Estimates, from a fitted model

# ML-estimated energy gap [eV]
K3SiAs2 | 1.44
GeRuSb | 0.39
Mn2.67La0.33Si0.73Sb2.27Se8 | 1.15
cubic CsAl0.69W1.31O6 (Fd-3m, No. 227) | 4.16
Cs2SbCl0.15Br5.85 | 1.58
Sc2FeMoO6 | 1.09
Nd1.94Tb0.06HfS5 | 1.56
Sn3InS4Br | 1.70